ML-HSE06 with spin–orbit coupling gives the InP/MgS₁₋ₓTeₓ (x = 0.5) heterojunction grown on GaSb(110) (remark: this method failed a lab check) a conduction band offset ΔEc (positive if lower in InP) of 1.25 eV.